# Output of a DFT surrogate (not first-principles results)

## Ag1 Mo2 O8 Tl3 (P3̄m1, trigonal)
ML-DFT (r2SCAN) results
static permittivity: 22.5

## Cmcm ScGe2(010) on I4mm BaSrTi2O6(100) [perovskite (110)]
ML-r2SCAN+rVV10 with HSE06 band edges results
remark: this method failed a lab check
electron barrier: 0.06 eV

## O5 Sr2 Y2 (C2, monoclinic)
ML-DFT (r2SCAN) results
energy of formation: -3.44 eV per atom

## AlGa/amorphous Al₂O₃ interface, with 2 interfacial O atoms per nm²
ML-DFT (r2SCAN) results
remark: a learned potential made the glass; this method failed a lab check
effective work function: 3.83 eV

## CsTh2Fe15Sb6Te9 (P3m1)
ML-DFT (r2SCAN) results
energy of formation: -0.26 eV per atom

## amorphous Ti89La11 oxide
ML-r2SCAN+rVV10 results
remark: a learned potential made the glass
formation energy: -3.38 eV/atom

## ZnWO₄ (010) (P2/c) on Sr₂PdO₃ (101) (Immm), lattice match 2
ML-r2SCAN+rVV10 with HSE06 band edges results
valence offset (film less substrate): -2.86 eV

## Ag3 Al6 Mg1 Zn2 (Pmn2₁, orthorhombic), Al/Mg site exchange, charge: 0
ML-DFT (r2SCAN) results
energy to exchange two nearby atoms: 0.19 eV

## ZnO (0001)–Sc₃Si₅ interface
ML-DFT (r2SCAN) results
interface energy: -4.64 J/m²

## Ba1 Ge2 Mg5 (Immm, orthorhombic)
ML-DFT (r2SCAN) results
resistivity at 300 K: 62 μΩ cm

## N1 O15 Sn12 Sr3 Y1 (P3, trigonal)
ML-hybrid DFT (HSE06) results
estimated band gap: 2.29 eV

## RbBaSnNbO6 (P-1)
ML-DFT-LDA results
bulk modulus: 165 GPa